This document contains no calculations or measurements, only machine-learned estimates of what each named method would give. Some random noise has been added.

Checked the ML-predicted r2SCAN relaxed film-substrate work of separation for Ti2N(101) (anti-rutile structure) coated with Ag(001), with Cl at 2.3 atoms per nm² at the boundary (remark: not checked against measurements) and got 0.83 J/m².
Our ML-predicted r2SCAN+rVV10 estimate of the film-substrate work of separation (including relaxation, with the impurity remaining on the surface where it is more stable) for an overlayer of Au(001) on TiN(001) (rock salt structure) with a sheet density of 1.4e15 O atoms per cm² at the buried interface (remark: this method has passed no lab check, and failed one on pairs that react) is about 0.23 J/m².
The ML-predicted r2SCAN result for the work of separation (relaxed separated slabs minus the joined interface, per unit area, with the impurity on its preferred side) of Co(0001) in contact with ZrO2(101) (tetragonal zirconia structure) across an interface containing 0.56 ML of H (remark: not checked against measurements) is 0.28 J/m².
Evaluating the relaxed separation work for a layer of In(101) on a substrate of ScB2(10-11) (aluminium diboride structure) with 9.6 atoms/nm² of Mn sandwiched between them (remark: this method has passed no lab check, and failed one on pairs that react) with ML-predicted r2SCAN+rVV10 gives 3.0 J/m2.
Note on Pb(111) in contact with Zr-ended Zr2SnC(0001) (211 MAX structure) across an interface containing 7.3e14 C atoms per square centimetre (remark: this method has passed no lab check, and failed one on pairs that react): relaxed work of separation (impurity left on the energetically preferred surface) with ML-predicted r2SCAN+rVV10 is 1.6 J/m2.
Note on the Sn(100)/wurtzite-type GaN(10-10) interface after the addition of 1.0e15 atoms/cm² of P (remark: this method failed its lab check): work of separation (relaxed separated slabs minus the joined interface, per unit area, with the impurity on its preferred side) with ML-predicted r2SCAN+rVV10 is 0.8 J/m².
Within ML-predicted r2SCAN, the impurity-modified work of separation for the CuPd(110)/spinel-type ZnGa2O4(001) boundary decorated with B at a dose of 5.8e14 cm^-2 (remark: not checked against measurements) comes to 2.1 J/m².
The ML-predicted r2SCAN value of the relaxed work of separation for the Cu(001)/Si2N2O(010) (sinoite structure) boundary decorated with S at an areal density of 10.5 nm^-2 (remark: not checked against measurements) is 0.4 J/m2.
